Properties predicted by machine learning for possibly hypothetical materials (not calculations):

compound, space group, method, remark, result
"amorphous In-S-As (39 at.% S and 5 at.% As, balance In)", -, ML-r2SCAN+rVV10, a learned potential made the glass, Young's modulus 42.1 GPa
a-Sn0.6Ti0.4O2/4H-SiC stack, -, ML-r2SCAN with hybrid band edges, a learned potential made the glass; this method failed a lab check, electron barrier -0.86 eV
"amorphous S-Nb-Te (26 at.% Nb and 6 at.% Te, balance S)", -, ML-r2SCAN+rVV10, a learned potential made the glass, density 3.56 g/cm³
SrLa2O4, No. 62, "ML-r2SCAN, quasi-harmonic to first order", -, mean linear thermal expansion at 300 K by r2SCAN 13.3 10⁻⁶/K